Predictions of a model fitted to DFT for real and hypothetical materials (not calculations):

MgAu2Al (No. 225) was studied in ML-DFT-r2SCAN, where its bulk resistivity at room temperature equals 8 μΩ·cm.
Within ML-DFT-r2SCAN, La2TbZn3Ni3 (No. 47) is found to have a bulk resistivity at room temperature of 53 μΩ·cm.
Within ML-DFT-PBEsol, Mn8C (No. 71) is found to have a bulk resistivity at room temperature of 93 μΩ·cm.
Within ML-DFT-r2SCAN, TiTaCN (No. 186) is found to have a bulk resistivity at room temperature of 27 μΩ·cm.
TaNb2 (Fd-3m) was studied in ML-PBEsol + SOC, where its bulk resistivity at room temperature equals 42 μΩ·cm.
Within ML-PBEsol + SOC, PtAu (No. 63) is found to have a bulk resistivity at room temperature of 9 μΩ·cm.
C15 ScFe2 was studied in ML-DFT-PBEsol, where its bulk resistivity at room temperature equals 20 μΩ·cm.
Within ML-DFT-r2SCAN, Cs4Ba2Y3 (No. 10) is found to have a bulk resistivity at room temperature of 107 μΩ·cm.
Within ML-DFT-PBEsol, Pd7PtMg2 (I4/mmm) is found to have a bulk resistivity at room temperature of 17 μΩ·cm.
Within ML-DFT-r2SCAN, Sr6Pd2Au (No. 162) is found to have a bulk resistivity at room temperature of 30 μΩ·cm.
Within ML-DFT-r2SCAN, YNb2B6 (No. 191) is found to have a bulk resistivity at room temperature of 11 μΩ·cm.
Within ML-DFT-PBEsol, Ba10Sr5Ge3N6 (No. 11) is found to have a bulk resistivity at room temperature of 159 μΩ·cm.
SiPdSb (F-43m) was studied in ML-DFT-r2SCAN, where its bulk resistivity at room temperature equals 21 μΩ·cm.
Ti3Nb2V (No. 11) was studied in ML-DFT-PBEsol, where its bulk resistivity at room temperature equals 136 μΩ·cm.
Within ML-DFT-PBEsol, Cu2Te (No. 63) is found to have a bulk resistivity at room temperature of 27 μΩ·cm.
Sr4GaGePd6 (P63/mmc) was studied in ML-PBEsol + SOC, where its bulk resistivity at room temperature equals 33 μΩ·cm.
Within ML-DFT-r2SCAN, HfAgB (No. 164) is found to have a bulk resistivity at room temperature of 23 μΩ·cm.
Within ML-DFT-r2SCAN, Ti2PtBN (No. 166) is found to have a bulk resistivity at room temperature of 40 μΩ·cm.
HfZr7Ti4C12 (No. 164) was studied in ML-PBEsol + SOC, where its bulk resistivity at room temperature equals 16 μΩ·cm.
Within ML-DFT-r2SCAN, Hf4Te9 (No. 166) is found to have a bulk resistivity at room temperature of 89 μΩ·cm.
Zr2Ni2GeTePd2 (No. 12) was studied in ML-PBEsol + SOC, where its bulk resistivity at room temperature equals 72 μΩ·cm.
Within ML-DFT-r2SCAN, La2NiCuC (No. 66) is found to have a bulk resistivity at room temperature of 48 μΩ·cm.
YMg2TiNi2 (No. 160) was studied in ML-DFT-r2SCAN, where its bulk resistivity at room temperature equals 48 μΩ·cm.
Ir15As4 (I-43d) was studied in ML-DFT-r2SCAN, where its bulk resistivity at room temperature equals 165 μΩ·cm.
Within ML-DFT-r2SCAN, Ti3Mo2Tc3 (No. 71) is found to have a bulk resistivity at room temperature of 7 μΩ·cm.
Within ML-DFT-r2SCAN, ScNb3Cu4 (Pm-3m) is found to have a bulk resistivity at room temperature of 42 μΩ·cm.
Sr2RhTe3 (No. 8) was studied in ML-DFT-PBEsol, where its bulk resistivity at room temperature equals 114 μΩ·cm.
In3TiO6 (No. 148) was studied in ML-DFT-r2SCAN, where its bulk resistivity at room temperature equals 33 μΩ·cm.
Within ML-DFT-r2SCAN, L12 LuGa3 is found to have a bulk resistivity at room temperature of 13 μΩ·cm.
Within ML-DFT-PBEsol, Sc6CSe5 (No. 12) is found to have a bulk resistivity at room temperature of 43 μΩ·cm.
Within ML-DFT-r2SCAN, Ti5Al5Te9Se6Cl5 (No. 115) is found to have a bulk resistivity at room temperature of 77 μΩ·cm.
Cr2NiO (P63/mmc) was studied in ML-DFT-r2SCAN, where its bulk resistivity at room temperature equals 64 μΩ·cm.